Machine-learning estimates for materials that may not exist (not first-principles results)

I4/mmm Pt2Si(100) on F-43m GaP(100) by ML-r²SCAN+rVV10 with HSE06 band edges (remark: this method failed a lab check) → electron barrier 1.47 eV
Fm-3m Rh(100) on I4/mmm Bi2O2Se(103) by ML-r²SCAN+rVV10 with HSE06 band edges (remark: this method failed a lab check) → electron barrier -0.28 eV
IrGe₄(101̄1)/CsPbF₃(110) stack by ML-r²SCAN+rVV10 with HSE06 band edges (remark: this method failed a lab check) → electron barrier 1.43 eV
Ag(100)/Al₂Ge₂O₇(100) stack by ML-r²SCAN+rVV10 with HSE06 band edges (remark: this method failed a lab check) → electron barrier 1.88 eV
TaO₂(100)/MgO₂H₂(0001) stack by ML-r²SCAN+rVV10 with HSE06 band edges (remark: this method failed a lab check) → electron barrier 4.89 eV
ZrSiSe(001)/Cu₂HgSiTe₄(110) stack, coincidence cell 3 by ML-r²SCAN+rVV10 with HSE06 band edges (remark: this method failed a lab check) → electron barrier 0.41 eV
Al(100)/TaRuSb(100) stack by ML-r²SCAN+rVV10 with HSE06 band edges (remark: this method failed a lab check) → electron barrier 0.34 eV
Im-3m Mo(110) on P-3m1 La2O3(0001) by ML-r²SCAN+rVV10 with HSE06 band edges (remark: this method failed a lab check) → electron barrier 1.43 eV
LaZn(100)/Ta₃N₅(001) stack by ML-r²SCAN+rVV10 with HSE06 band edges (remark: this method failed a lab check) → electron barrier 0.02 eV
Ag(111)/Nb₂O₅(100) stack by ML-r²SCAN+rVV10 with HSE06 band edges (remark: this method failed a lab check) → electron barrier 0.12 eV
Pnma HfSi(110) on P-3m1 Ge2As2Te5(0001) by ML-r²SCAN+rVV10 with HSE06 band edges (remark: this method failed a lab check) → electron barrier 0.06 eV
Pm-3m PrCd(100) on Cmc21 Y3GaO6(110), fit 2 by ML-r²SCAN+rVV10 with HSE06 band edges (remark: this method failed a lab check; 4f levels left out) → electron barrier 0.94 eV
Pd(110)/hexagonal MoS₂(0001) stack by ML-r²SCAN+rVV10 with HSE06 band edges (remark: this method failed a lab check) → electron barrier 0.68 eV
Pt(111)/CuScO₂(101̄0) stack by ML-r²SCAN+rVV10 with HSE06 band edges (remark: this method failed a lab check) → electron barrier 2.44 eV
Pt₂Si(100)/SrCaSi(001) stack by ML-r²SCAN+rVV10 with HSE06 band edges (remark: this method failed a lab check) → electron barrier 0.52 eV
TaO₂(110)/Li₂ZrF₆(101̄1) stack, coincidence cell 2 by ML-r²SCAN+rVV10 with HSE06 band edges (remark: this method failed a lab check) → electron barrier 1.19 eV